1. Nb(110) on Ga2O3(01−12) (corundum structure): ML-r2SCAN+rVV10 (remark: this method failed a lab check) work of separation 2.80 J/m²
2. Li3LuS5Sn (Pbam): ML-r2SCAN+rVV10 (remark: without LO-TO splitting) highest zone-center phonon frequency 396 cm⁻¹
3. BaCaS4Ti (P21/m), vacant Ti site, Δμ at the growth limit of lowest defect ΔH_f: ML-r2SCAN+rVV10 with HSE06 band edges (remark: further charges may be stable) formation energy with Fermi level in mid gap 1.68 eV
4. glassy (ZnO)0.8(BaO)0.2: ML-r2SCAN+rVV10 (remark: a learned potential made the glass) density 5.56 g/cm³